Machine-learning estimates for known or invented materials.

When PdVSe4 [R-3m] is calculated with ML-r2SCAN meta-GGA, the max. plasma freq. is 2.27 eV.